Pm-3m LaPd3(110) on R-3m Bi2GeTe4(0001)
functional: ML-r²SCAN+rVV10 with HSE06 band edges
remark: this method failed a lab check
Φ_Bn: -0.18 eV

Ru(10-11)/Mg4Nb2O9(0001) stack
functional: ML-r²SCAN+rVV10 with HSE06 band edges
remark: this method failed a lab check
Φ_Bn: 1.64 eV

CrB(010)/Sb2S3(100) stack
functional: ML-r²SCAN+rVV10 with HSE06 band edges
remark: this method failed a lab check
Φ_Bn: 0.83 eV

Pt2Si3(0001)/PtS(101) stack
functional: ML-r²SCAN+rVV10 with HSE06 band edges
remark: this method failed a lab check
Φ_Bn: 0.82 eV

Ru4Si3(001)/Bi2GeO5(110) stack
functional: ML-r²SCAN+rVV10 with HSE06 band edges
remark: this method failed a lab check
Φ_Bn: 0.63 eV

Ag3Sn(100)/Ta3N5(001) stack
functional: ML-r²SCAN+rVV10 with HSE06 band edges
remark: this method failed a lab check
Φ_Bn: 0.59 eV

R-3c Zr3O(0001) on P2/c ScNbO4(010), fit 4
functional: ML-r²SCAN+rVV10 with HSE06 band edges
remark: this method failed a lab check
Φ_Bn: 0.77 eV

Co2AlSi2(01-11)/Sr2PdO3(001) stack
functional: ML-r²SCAN+rVV10 with HSE06 band edges
remark: this method failed a lab check
Φ_Bn: 0.46 eV

ScAl3(110)/Bi2MgO6(101) stack
functional: ML-r²SCAN+rVV10 with HSE06 band edges
remark: this method failed a lab check
Φ_Bn: -1.05 eV

Fm-3m Ag(111) on P-3c1 Mg4Nb2O9(0001)
functional: ML-r²SCAN+rVV10 with HSE06 band edges
remark: this method failed a lab check
Φ_Bn: 2.28 eV

Co2Si(101)/HoN(100) stack
functional: ML-r²SCAN+rVV10 with HSE06 band edges
remark: this method failed a lab check; 4f levels left out
Φ_Bn: -0.06 eV

P42/mnm RuO2(110) on P21/c La2Si2O7(001), fit 2
functional: ML-r²SCAN+rVV10 with HSE06 band edges
remark: this method failed a lab check
Φ_Bn: 4.63 eV